ML-r2SCAN+rVV10 predicts that the RuAl(110)/W-terminated WC(0001) (tungsten carbide type) interface (remark: this method failed a lab check) has a work of separation of 5.17 J m⁻².